# Surrogate-model predictions for real and hypothetical materials

Calculations on K2ZnTe2 (space group Ibam) (at 300 K) with ML-r2SCAN+rVV10 yield a heat capacity weighted anharmonic linewidth percent of frequency of 3.01.
With ML-r2SCAN, we obtain for K2VSb2RhAu (space group Pnma, no. 62) (at a temperature of 300 K) a heat capacity weighted anharmonic linewidth percent of frequency of 3.20.